crystal  space group  case  theory  tensile surface stress averaged over directions [N/m]
YN3O9(100)  #14  -  ML-r2SCAN+rVV10  0.2
Cu5Mg4Ba9(110)  #63  -  ML-r2SCAN meta-GGA  0.2
GaBiSr2S5(110)  #36  -  ML-r2SCAN+rVV10  0.1
PtNiLa3(100)  #12  -  ML-r2SCAN meta-GGA  0.5
FeV3O8(010)  #8  -  ML-r2SCAN meta-GGA  1.8
Ag2MnIr3(10-10)  #164  -  ML-r2SCAN meta-GGA  1.8
Ag3InAl2Ta9(11-20)  #164  -  ML-r2SCAN meta-GGA  2.4
SnLi2N2(0001)  #164  -  ML-r2SCAN meta-GGA  2.3
BiLa3OS5(100)  #62  -  ML-r2SCAN meta-GGA  0.4
SnHAsO4(11-20)  #148  -  ML-r2SCAN meta-GGA  0.4
Sn5Rh6Si2(010)  #65  -  ML-r2SCAN meta-GGA  1.2
MnZnAs  P-62m  (10-10) surface  ML-r2SCAN meta-GGA  0.7